Surrogate-model predictions for materials that may not exist (not simulated directly)

We ran ML-DFT-r2SCAN on ScSi$_2$ (scandium disilicide) in I4/mmm, #139 and found that its worst-axis ρ$_{0λ}$ is 15 ×10⁻¹⁶ Ω m².